Calculated results with some random noise added

| Compound | System | Method | Remark | Result |
|---|---|---|---|---|
| 4H-SiC | N on C's site next to a vacancy of C | approximate HSE06 | - | binding energy of the pair in charge state +3 -1.25 eV |
| m-HfO2 | Nb at a site normally held by Hf in the first coordination shell of the S_O substitutional defect | approximate HSE06 | a level of Nb_Hf–S_O may be missing | complex binding energy for total charge +1 0.07 eV |
| monoclinic ZrO2 | Ga atom occupying a Zr site paired with a Ta_Zr substitution | approximate HSE06 | some electrons of Ga_Zr–Ta_Zr(-3) may be the host's own | -1/-3 level relative to the VBM 5.6 eV |
| α-Al2O3 | C on O's site next to Zr on Al's site | approximate HSE06 | - | +2/+1 ionization level above the VBM 2.71 eV |